Estimates for ideal, clean interfaces

Within ML-predicted r²SCAN+rVV10, P4/mmm FePt(100) on I41/a CaMoO4(101) (remark: this method failed a lab check: work of separation) is found to have a work of separation of 0.93 J/m².
Within ML-predicted r²SCAN+rVV10, LaAlO₃(101̄4) [R3̄c] on a PbSe(110) [Fm3̄m] substrate is found to have a work of separation of 0.69 J/m².
GaAs(111)A [F4̄3m] on a SrAgP(101̄0) [P6₃/mmc] substrate was studied in ML-predicted r²SCAN+rVV10, where its work of separation equals 0.95 J/m².
Pm-3m BaMoO3(100) on Pm-3m LaPd3(110) was studied in ML-predicted r²SCAN+rVV10, where its work of separation equals 2.17 J/m².
NbSe₂(0001) [P6₃/mmc] on a Ti₂AlN(0001) [P6₃/mmc] substrate was studied in ML-predicted r²SCAN+rVV10, where its work of separation equals 3.12 J/m².
Ce(111) on TiO2-terminated SrTiO₃(001) was studied in ML-predicted r²SCAN+rVV10 (remark: this method failed a lab check: a work of adhesion's change between two substrates), where its work of separation equals 2.39 J/m².
CoSi₂(110) [Fm3̄m] on a Ca(110) [Fm3̄m] substrate was studied in ML-predicted r²SCAN+rVV10, where its work of separation equals 3.09 J/m².
Ba₂NF(0001) [R3̄m] on a MoSe₂(0001) [P6₃/mmc] substrate was studied in ML-predicted r²SCAN+rVV10, where its work of separation equals 0.37 J/m².
Cu(100) [Fm3̄m] on a Mo₂GaC(0001) [P6₃/mmc] substrate was studied in ML-predicted r²SCAN+rVV10, where its work of separation equals 4.43 J/m².
W₂C(101) [Pbcn] on a Fe(110) [Im3̄m] substrate was studied in ML-predicted r²SCAN+rVV10, where its work of separation equals 4.42 J/m².
Within ML-predicted r²SCAN+rVV10, HfSe₂(0001) [P3̄m1] on a PbTi₃O₇(001) [P2₁/m] substrate is found to have a work of separation of 0.42 J/m².
Within ML-predicted r²SCAN+rVV10, Fd-3m YIr2(100) on Pnma MoO3(100) (remark: this method failed a lab check: work of separation) is found to have a work of separation of 2.85 J/m².
LaOF(100) [P4/nmm] on a BaSnO₃(110) [Pm3̄m] substrate was studied in ML-predicted r²SCAN+rVV10, where its work of separation equals 1.77 J/m².
Within ML-predicted r²SCAN+rVV10, SrHfO₃(010) [Pnma] on an InGaO₃(112̄0) [P6₃/mmc] substrate is found to have a work of separation of 2.2 J/m².
Fdd2 Y3Ge5(001) on Fm-3m KH(100) was studied in ML-predicted r²SCAN+rVV10 (remark: this method failed a lab check: work of separation), where its work of separation equals 0.51 J/m².
Within ML-predicted r²SCAN+rVV10, KAs(001) [P2₁2₁2₁] on a BP(100) [F4̄3m] substrate is found to have a work of separation of 0.95 J/m².